Estimated by a model fitted to DFT

{"formula": "interface between Re(0001) and NaF(001)", "xc": "ML-estimated r²SCAN+rVV10", "remark": "this method failed a lab check: a work of adhesion's change between two substrates", "work of separation [J/m²]": 0.41}
{"formula": "hexagonal Hf5Ge3(10-10)/cubic LaRh2(100)", "xc": "ML-estimated r²SCAN+rVV10", "work of separation [J/m²]": 3.79}
{"formula": "cubic SrTl(100)/orthorhombic PbZrO3(001)", "xc": "ML-estimated r²SCAN+rVV10", "remark": "this method failed a lab check: work of separation", "work of separation [J/m²]": 2.05}
{"formula": "tetragonal CoPt(001)/cubic ErSb(100)", "xc": "ML-estimated r²SCAN+rVV10", "work of separation [J/m²]": 2.84}
{"formula": "orthorhombic ZrSi(001)/cubic ZrIr3(100)", "xc": "ML-estimated r²SCAN+rVV10", "work of separation [J/m²]": 5.2}
{"formula": "tetragonal TiAl3(101)/orthorhombic BaSiO3(001)", "xc": "ML-estimated r²SCAN+rVV10", "remark": "this method failed a lab check: work of separation", "work of separation [J/m²]": 1.31}
{"formula": "R-3c Ti2O3(0001) on I4/mmm TiGa3(001)", "xc": "ML-estimated r²SCAN+rVV10", "work of separation [J/m²]": 2.01}
{"formula": "hcp Os(10-10)/cubic CdTe(110)", "xc": "ML-estimated r²SCAN+rVV10", "remark": "this method failed a lab check: work of separation", "work of separation [J/m²]": 1.76}
{"formula": "cubic LaS(100)/NaCl-type NaH(100)", "xc": "ML-estimated r²SCAN+rVV10", "remark": "this method failed a lab check: work of separation", "work of separation [J/m²]": 0.43}
{"formula": "orthorhombic YSi(001)/bcc Nb(110)", "xc": "ML-estimated r²SCAN+rVV10", "work of separation [J/m²]": 2.81}
{"formula": "Pm-3m MgAg(111) on P63mc PbI2(0001) [4H polytype]", "xc": "ML-estimated r²SCAN+rVV10", "remark": "this method failed a lab check: work of separation", "work of separation [J/m²]": 0.32}
{"formula": "cubic LaSe(100)/cubic V3Sb(100)", "xc": "ML-estimated r²SCAN+rVV10", "work of separation [J/m²]": 1.78}